# Neural-network predictions for possibly hypothetical materials (not first-principles results)

GaHfSbO6 (P42nm), temperature: 300 by ML-r2SCAN → mean lattice thermal conductivity with one isotope of each element at 300 K by the Boltzmann equation in r2SCAN 13.4 W/(m K)
monoclinic Ba2Cu2ThS5 (C2/m) by ML-r²SCAN+rVV10 → mean lattice thermal conductivity with one isotope of each element at 300 K by the Boltzmann equation in r2SCAN 2.31 W/(m K)
orthorhombic ZnNiMnO4 (Imma), calculated at 300 K by ML-r²SCAN+U → isotopically pure lattice thermal conductivity 24.3 W/(m K)
monoclinic GeW2O8 (P2/c), calculated at 300 K by ML-r2SCAN → isotopically pure lattice thermal conductivity 9.2 W/(m K)
orthorhombic Mg2VO3 (Immm), calculated at 300 K by ML-r²SCAN+U → isotopically pure lattice thermal conductivity 39 W/(m K)
Ruddlesden–Popper Ba3Sn2O7, calculated at 300 K by ML-r2SCAN → isotopically pure lattice thermal conductivity 5.4 W/(m K)
Sr2MgMo2O8·2H2O (P-1), at 300 K by ML-r2SCAN → isotopically pure lattice thermal conductivity 2.30 W/(m K)
BaSnTe2 (R-3m) by ML-r²SCAN+rVV10 → mean lattice thermal conductivity with one isotope of each element at 300 K by the Boltzmann equation in r2SCAN 0.95 W/(m K)
Ba2Y4Sn4Se15 (Cm), at 300 K by ML-r²SCAN+rVV10 → isotopically pure lattice thermal conductivity 0.61 W/(m K)
monoclinic LaBi3Se6 (P2_1/m), calculated at 300 K by ML-r²SCAN+rVV10 → isotopically pure lattice thermal conductivity 0.96 W/(m K)
hexagonal SrWSiN4 (P6_3), temperature: 300 by ML-r2SCAN → mean lattice thermal conductivity with one isotope of each element at 300 K by the Boltzmann equation in r2SCAN 1.39 W/(m K)
monoclinic Sc2WN4 (P2_1/m), temperature: 300 by ML-r2SCAN → mean lattice thermal conductivity with one isotope of each element at 300 K by the Boltzmann equation in r2SCAN 11.8 W/(m K)
triclinic Ca3Mo2O8(OH)2 (P-1), calculated at 300 K by ML-r2SCAN → isotopically pure lattice thermal conductivity 2.27 W/(m K)
rhombohedral Ca2SbAt (R-3m), temperature: 300 by ML-r²SCAN+rVV10 → mean lattice thermal conductivity with one isotope of each element at 300 K by the Boltzmann equation in r2SCAN 1.40 W/(m K)
LiBe2AlSe4 (I-4), temperature: 300 by ML-r2SCAN → mean lattice thermal conductivity with one isotope of each element at 300 K by the Boltzmann equation in r2SCAN 28.3 W/(m K)
orthorhombic SrZnCr2MoO11 (Pnma), calculated at 300 K by ML-r2SCAN → isotopically pure lattice thermal conductivity 1.08 W/(m K)
orthorhombic BiFeO3 (Pmc2_1), calculated at 300 K by ML-r2SCAN → isotopically pure lattice thermal conductivity 2.64 W/(m K)
tetragonal In2AlSb3 (I-4m2), calculated at 300 K by ML-r²SCAN+rVV10 → isotopically pure lattice thermal conductivity 11.7 W/(m K)
Lu2TeO6 (C2/c) by ML-r2SCAN → mean lattice thermal conductivity with one isotope of each element at 300 K by the Boltzmann equation in r2SCAN 4.4 W/(m K)
monoclinic ordered Si0.25Sn0.25Ge0.5As0.25P0.75 (C2), calculated at 300 K by ML-r2SCAN → isotopically pure lattice thermal conductivity 17.5 W/(m K)
monoclinic ordered Li3Si4AgSe7.5S2.5 (Cm), calculated at 300 K by ML-r²SCAN+rVV10 → isotopically pure lattice thermal conductivity 0.70 W/(m K)
trigonal ZnPdCrO6 (P-31c), calculated at 300 K by ML-r2SCAN → isotopically pure lattice thermal conductivity 5.8 W/(m K)
CsAcZnTe3 (I4/mcm), at 300 K by ML-r²SCAN+rVV10 → isotopically pure lattice thermal conductivity 0.82 W/(m K)
triclinic CaMg8Zn15S24 (P1), calculated at 300 K by ML-r2SCAN → isotopically pure lattice thermal conductivity 8.8 W/(m K)